Estimated by a model fitted to DFT

According to ML-HSE06, Ba replacing a Hf atom next to a vacancy on the Hf site in monoclinic HfO2 (space group P21/c) (remark: shallow levels aren't counted) has a -4/-6 transition level relative to the CBM (downward) of 2.61 eV.